Machine-learning estimates for possibly hypothetical materials (not simulated directly):

In6Ir3Ag (#11) / ML-DFT-r2SCAN / ρ × λ (worst axis): 32.7 ×10⁻¹⁶ Ω m²
Co5Zn5Ca2 (#47) / ML-DFT-r2SCAN / imaginary part of the dielectric constant due to interband transitions at 1.5 eV: 24.8
Sr2TeRu2RhS7 (Pnn2) / ML-r2SCAN+rVV10 shifted to the HSE06 gap / threshold energy for direct absorption of 1 per micrometer: 1.05 eV
BaAlGeF (P4/nmm) / ML-DFT-r2SCAN / Debye temp.: 296 K